# Estimates from a network trained on simulations

an ML model of the study of adsorption in HSE06+D4 (starting from r2SCAN's structures) gives a W$_{2}$Te$_{3}$(0001) slab in P6$_{3}$/mmc an O* adsorption energy ΔE$_{ads}$ (hybrid DFT, HSE06+D4) of 2.2 eV.